These calculated values have been blurred a little, so none is exact

crystal & symmetry & case & method & remark & ε(-/3-) − E$_v$ [eV] \\
\hline
monoclinic HfO2 & P21/c & Sr on Hf's site next to Y on Hf's site & approximate HSE & the host may rearrange around Sr_Hf–Y_Hf(-1) & 1.72 \\